These calculated values have been blurred a little, so none is exact

Within approximate HSE06, the 1NN complex of Ti on the Si sublattice with the Mg_Si substitutional defect in 4H-SiC is found to have a 0/-1 thermodynamic level below the CBM of 2.23 eV.
Ga on Al's site next to interstitial H in α-Al2O3 was studied in approximate HSE06 (remark: Ga_Al–H_i(-3) has rearranged away from the named sites; some electrons of Ga_Al–H_i(-3) may be the host's own; some electrons of Ga_Al(-2) may be the host's own), where its charge-conserving binding energy for Ga_Al(-2) + H_i(-1) → Ga_Al–H_i(-3) equals 0.02 eV.
The Au_Si-Se_Si complex in diamond cubic Si (Fd-3m) was studied in approximate HSE06, where its binding energy, neutral complex from neutral partners equals 2.39 eV.
Within approximate HSE06, a C atom occupying an O site in polar orthorhombic HfO2 (remark: the host may rearrange around C_O(+4)) is found to have a position of the +4/+3 level above the VBM of 2.6 eV.
An oxygen vacancy beside magnesium substituting for titanium in anatase TiO2 (I41/amd) was studied in approximate HSE06 (remark: Mg_Ti–v_O(+2) is lower with its parts further apart; the host may rearrange around Mg_Ti–v_O(+2)), where its transition level for +2/0 relative to the VBM equals 1.14 eV.
C on As's site next to interstitial Li in zinc-blende GaAs was studied in approximate HSE06, where its neutral complex dissociation energy equals 1.7 eV.